Approximate values from a learned model

Ba3Sb2S7 (space group #15), N_S defect by ML-r2SCAN+rVV10 with HSE06 band edges (remark: further charges may be stable) -> acceptor ionization energy (−1/0) 1.76 eV